Surrogate-model predictions for possibly hypothetical materials (not simulated directly)

ML-r2SCAN meta-GGA predicts that CsRb5LiPH8 (I-4) has a ΔH_f of -0.30 eV atom⁻¹.
ML-r2SCAN meta-GGA gives Nb3Ti on amorphous HfO2 with 7 O/nm² between them (remark: a learned potential made the glass) an unrelaxed work of separation of 3.10 J m⁻².
ML-r2SCAN+rVV10 predicts that PdBr3 (R-3) has an electron effective mass of 1.35 m₀.
ML-r2SCAN meta-GGA predicts that a (100) slab of Ce5Al2Te2 (Cmce) has a surface formation energy of 0.55 J m⁻².